Machine-learning estimates, not calculations

Cu2GeTe3 (101) (Imm2) on a ZnCl2 (100) (Pna21) substrate by ML-estimated r2SCAN+rVV10 (remark: this method failed a lab check: work of separation) -> interfacial work of separation 0.6 J/m^2
CoSn2 (100) (I4/mcm) on a Ti5Al2C3 (0001) (R-3m) substrate by ML-estimated r2SCAN+rVV10 -> interfacial work of separation 3 J/m^2
YNiBi (110) (F-43m) on an Ag2GeO3 (011) (P212121) substrate by ML-estimated r2SCAN+rVV10 -> interfacial work of separation 2.4 J/m^2
Ba2CaWO6 (110) (I4/m) on a BaSnO3 (110) (Pm-3m) substrate by ML-estimated r2SCAN+rVV10 -> interfacial work of separation 1.1 J/m^2
PtSn (10-10) (P63/mmc) on a BaNb4O6 (100) (P4/mmm) substrate by ML-estimated r2SCAN+rVV10 -> interfacial work of separation 2.2 J/m^2
Pm-3n Nb3Sn(111) on Pm-3m YbPd(111) by ML-estimated r2SCAN+rVV10 -> interfacial work of separation 3 J/m^2
SiC (100) (F-43m) on a Rh2S3 (100) (Pbcn) substrate by ML-estimated r2SCAN+rVV10 -> interfacial work of separation 3.4 J/m^2
I4/mcm Zr2Ni(110) on R-3m RbLuS2(0001) by ML-estimated r2SCAN+rVV10 (remark: this method failed a lab check: work of separation) -> interfacial work of separation 0.3 J/m^2
Ru (0001)/Y2Si2O7 (110) (thortveitite type) interface by ML-estimated r2SCAN+rVV10 (remark: this method failed a lab check: a work of adhesion's change between two substrates) -> interfacial work of separation 1.1 J/m^2
MnPt (001) (P4/mmm) on a Pd13Te3 (100) (Fd-3m) substrate by ML-estimated r2SCAN+rVV10 -> interfacial work of separation 3.5 J/m^2
HfRu (100) (Pm-3m) on a K2UO4 (001) (I4/mmm) substrate by ML-estimated r2SCAN+rVV10 (remark: this method failed a lab check: work of separation) -> interfacial work of separation 1.5 J/m^2
Bi12SiO20 (110) (I23) on a BaSnF6 (01-12) (R-3) substrate by ML-estimated r2SCAN+rVV10 -> interfacial work of separation 0.5 J/m^2
LaMg2 (110) (Fd-3m) on a BaBiO3 (010) (C2/m) substrate by ML-estimated r2SCAN+rVV10 (remark: this method failed a lab check: work of separation) -> interfacial work of separation 3.7 J/m^2
CuAl (10-1) (C2/m) on a NbIr (110) (P4/mmm) substrate by ML-estimated r2SCAN+rVV10 -> interfacial work of separation 4.2 J/m^2
Fm-3m NbN(100) on P6/mmm AlB2(0001) by ML-estimated r2SCAN+rVV10 -> interfacial work of separation 3.1 J/m^2
Y6WO12 (01-12) (R-3) on a NaH (100) (Fm-3m) substrate by ML-estimated r2SCAN+rVV10 -> interfacial work of separation 1 J/m^2
Pd3Te2 (021) (Cmcm) on a Ti (0001) (P63/mmc) substrate by ML-estimated r2SCAN+rVV10 -> interfacial work of separation 3.8 J/m^2
MnPd (101) (P4/mmm) on a Sb2Se3 (101) (Pnma) substrate by ML-estimated r2SCAN+rVV10 (remark: this method failed a lab check: work of separation) -> interfacial work of separation 1.8 J/m^2
Pd4S (001) (P-421c) on a Nb3Te (110) (Pm-3n) substrate by ML-estimated r2SCAN+rVV10 -> interfacial work of separation 5.4 J/m^2
Pbcn Mo2C(010) on Fm-3m AcH2(110) by ML-estimated r2SCAN+rVV10 -> interfacial work of separation 2 J/m^2
P-43m Cu3NbS4(100) on I4/mmm K2MgH4(001) by ML-estimated r2SCAN+rVV10 -> interfacial work of separation 0.8 J/m^2
Sr (111)/OsB2 (110) (ruthenium diboride type) interface by ML-estimated r2SCAN+rVV10 (remark: this method has passed no lab check, and failed one on pairs that react) -> interfacial work of separation 2.2 J/m^2
Nb5B6 (010) (Cmmm) on a TaAs2 (20-1) (C2/m) substrate by ML-estimated r2SCAN+rVV10 -> interfacial work of separation 3.7 J/m^2
I4/mcm Hf2Ge(101) on Pbam Ru5Si3(010) by ML-estimated r2SCAN+rVV10 -> interfacial work of separation 4.2 J/m^2